Estimates from a network trained on simulations for known or invented materials:

| formula | space group | case | method | remark | result |
|---|---|---|---|---|---|
| KCr<sub>5</sub>Se<sub>8</sub> | C2/m, monoclinic | (001) surface, from the bulk band edges | ML-HSE06 | - | ionization potential (IP) 4.1 eV |
| cubic AlSb(110)/tetragonal Ca<sub>2</sub>ZnN<sub>2</sub>(001) stack | - | - | ML-r²SCAN+rVV10 with HSE06 band edges | - | valence-band offset (AlSb minus Ca<sub>2</sub>ZnN<sub>2</sub>) 0.0 eV |
| ordered Sr<sub>0.125</sub>Ca<sub>0.875</sub> | Fm-3m, cubic | - | ML-r2SCAN | - | bare plasma frequency ω<sub>pl</sub> 3.5 eV |
| glassy Ta-Ti-Si-O (cation ratio Ta:Ti:Si = 68:22:10) | - | - | ML-r²SCAN+rVV10 | a learned potential made the glass | gravimetric density 6.4 g/cm³ |